According to ML-r²SCAN, a-Si30Sb9S34Se27 (remark: a learned potential made the glass) has a static relative permittivity of 6.81.